Estimated by a model fitted to DFT

Q: What does estimated r2SCAN+rVV10 give for R-3m Bi3Se4(0001) on Pnma GeS(100) (remark: this method failed a lab check: work of separation)?
A: The interface separation energy is 0.28 J/m².

Q: What does estimated r2SCAN+rVV10 give for an As (0001) (R-3m)/TmAu (110) (Pm-3m) junction?
A: The interface separation energy is 1.62 J/m².

Task: estimate the estimated r2SCAN+rVV10 result for a W2B (211) (I4/mcm)/YGa2 (0001) (P6/mmm) junction.
Answer: interface separation energy 3.24 J/m²

Task: estimate the estimated r2SCAN+rVV10 result for a Bi (0001)/Al2O3 (01−12) (corundum structure) stack (remark: this method failed a lab check: a work of adhesion's change between two substrates).
Answer: work of interfacial separation per unit area 0.36 J/m²